Estimates, from a fitted model

Hint: Ag0.15Cu4.85Ge has an ML-estimated elastic constant c13 of 116 GPa.